LaBiTc2Si4 [Amm2] by ML-r²SCAN -> interband ε2 (3 eV) 16.2
Ti2AgN [P-3m1] by ML-r²SCAN -> interband ε2 (3 eV) 10.8
tetragonal Pd$_2$PrAs$_2$ [#139] by ML-r²SCAN -> interband ε2 (3 eV) 10.6
tetragonal Cu$_4$TaMg$_3$N$_4$F$_5$ [#121] by ML-r²SCAN -> interband ε2 (3 eV) 1.84
PdSr3Rh [Cmcm] by ML-r²SCAN+rVV10 -> interband ε2 (3 eV) 7.21
tetragonal Ni$_{12}$Zn$_2$Al$_3$Sc$_4$Ge$_3$ [#119] by ML-r²SCAN -> interband ε2 (3 eV) 11.2
ThTa2Zn2PtW [P-42m] by ML-r²SCAN -> interband ε2 (3 eV) 17.2
tetragonal Rh$_2$Pt$_3$ [#127] by ML-r²SCAN -> interband ε2 (3 eV) 13.4
tetragonal Fe$_{30}$Sn$_2$Ge$_3$Ir$_5$ [#123] by ML-r²SCAN -> interband ε2 (3 eV) 14.5
YZrTe4 [P2/m] by ML-r²SCAN+rVV10 -> interband ε2 (3 eV) 4.74
tetragonal Rb$_5$NaSiAg$_{42}$Ir [#129] by ML-r²SCAN -> interband ε2 (3 eV) 3.60
orthorhombic Ce$_2$InSe$_6$ [#71] by ML-r²SCAN+rVV10 -> interband ε2 (3 eV) 7.75